ML estimates (not simulated directly)

When Sb and Au on each other's sites in MnCo2SbAu2 in P-1 (charge: 0) is calculated with ML-r2SCAN, the energy cost of swapping two nearby atoms is 0.7 eV.
When paired Li-on-Ta and Ta-on-Li antisites in LiTaO₃ in P1̄, no. 2 (charge: 0) is calculated with ML-r2SCAN, the energy cost of swapping two nearby atoms is 2.2 eV.